ML estimates for materials that may not exist (not first-principles results):

ML-r2SCAN+rVV10 run on film of CuAlSe2 (103) [I-42d] on NiS (11-20) [R3m], fit 2 (remark: this method failed a lab check) finished: work of separation = 1.1 J/m²
ML-r2SCAN+rVV10 run on film of ZnGa2O4 (110) [Fd-3m] on Cu3Al (001) [Pmmn] (remark: this method failed a lab check) finished: work of separation = 1.8 J/m²
ML-r2SCAN+rVV10 run on film of SrO (100) [Fm-3m] on Ca3WO6 (001) [P2_1/c] (remark: this method failed a lab check) finished: work of separation = 1.2 J/m²
ML-r2SCAN+rVV10 run on film of NbIr (101) [P4/mmm] on CdTe (100) [F-43m] (remark: this method failed a lab check) finished: work of separation = 1.9 J/m²
ML-r2SCAN+rVV10 run on I4/mmm Bi2O2Se(112) on P-6m2 WN(10-10) (remark: this method failed a lab check) finished: work of separation = 0.6 J/m²
ML-r2SCAN+rVV10 run on film of MgBe2N2 (0001) [P-3m1] on GaSb (111)B [F-43m], fit 4 (remark: this method failed a lab check) finished: work of separation = 0.6 J/m²
ML-r2SCAN+rVV10 run on film of CuCrO2 (1-102) [R-3m] on Al2O3 (100) [C2/m] (remark: this method failed a lab check) finished: work of separation = 1.7 J/m²
ML-r2SCAN+rVV10 run on film of K2O (111) [Fm-3m] on Ni3B (010) [Pnma] (remark: this method failed a lab check) finished: work of separation = 1.2 J/m²
ML-r2SCAN+rVV10 run on film of LaAlO3 (110) [Pm-3m] on NaHoS2 (10-11) [R-3m] (remark: this method failed a lab check) finished: work of separation = 1.0 J/m²
ML-r2SCAN+rVV10 run on film of Ti5Si4 (100) [P4_12_12] on CdCN2 (01-12) [R-3m], fit 2 (remark: this method failed a lab check) finished: work of separation = 2.0 J/m²
ML-r2SCAN+rVV10 run on film of La2O3 (110) [Ia-3] on Ga2O3 (0001) [R-3c] (remark: this method failed a lab check) finished: work of separation = 2.1 J/m²
ML-r2SCAN+rVV10 run on Fm-3m HgF2(110) on F-43m ZnS(100) (remark: this method failed a lab check) finished: work of separation = 1.5 J/m²
ML-r2SCAN+rVV10 run on P41212 SiO2(101) on P4/ncc Sr3SiO5(101) (remark: this method failed a lab check) finished: work of separation = 2.7 J/m²
ML-r2SCAN+rVV10 run on film of Sc2Si2O7 (110) [C2/m] on MoSe2 (0001) [P6_3/mmc] (remark: this method failed a lab check) finished: work of separation = 0.3 J/m²
ML-r2SCAN+rVV10 run on film of ZnSe (111)A [F-43m] on HfSe2 (0001) [P-3m1] (remark: this method failed a lab check) finished: work of separation = 0.4 J/m²
ML-r2SCAN+rVV10 run on film of CoSi (100) [P2_13] on NiSi (111) [Pnma], fit 4 (remark: this method failed a lab check) finished: work of separation = 3.6 J/m²
ML-r2SCAN+rVV10 run on P-3m1 AgScSe2(10-12) on Fm-3m VN(100) (remark: this method failed a lab check) finished: work of separation = 1.0 J/m²
ML-r2SCAN+rVV10 run on Fm-3m LuS(100) on Pbca HfO2(010) (remark: this method failed a lab check) finished: work of separation = 2.0 J/m²
ML-r2SCAN+rVV10 run on Pm-3m ScPt(110) on Pmmn Ag3Sn(100) (remark: this method failed a lab check) finished: work of separation = 2.1 J/m²
ML-r2SCAN+rVV10 run on film of Ni3P (110) [I-4] on AgCoO2 (0001) [P6_3/mmc] (remark: this method failed a lab check) finished: work of separation = 2.1 J/m²
ML-r2SCAN+rVV10 run on film of SiO2 (110) [I-42d] on BaHfN2 (001) [P4/nmm] (remark: this method failed a lab check) finished: work of separation = 1.6 J/m²
ML-r2SCAN+rVV10 run on Fm-3m SrS(100) on P4/nmm LiOH(001) (remark: this method failed a lab check) finished: work of separation = 0.4 J/m²
ML-r2SCAN+rVV10 run on film of WN (10-10) [P-6m2] on Zr5Te4 (110) [I4/m] (remark: this method failed a lab check) finished: work of separation = 1.2 J/m²
ML-r2SCAN+rVV10 run on P63/mmc GaSe(0001) on P63/mmc MoTe2(0001) (remark: this method failed a lab check) finished: work of separation = 0.3 J/m²